C36H30Br2MnO2Sb2 (P1, triclinic) by ML-r²SCAN+rVV10 => predicted least direct gap 2.24 eV
ThNiSi (I41md, tetragonal) by ML-r2SCAN meta-GGA => resistivity times mean free path along worst axis 20.9 ×10⁻¹⁶ Ω m²
ErPtSn (P63/mmc, hexagonal) by ML-r2SCAN meta-GGA => interband ε2 (1.25 eV) 16.5
SnHfPtO6 (P42nm, tetragonal) by ML-r²SCAN+U and HSE06 => largest longitudinal e 0.21 C/m²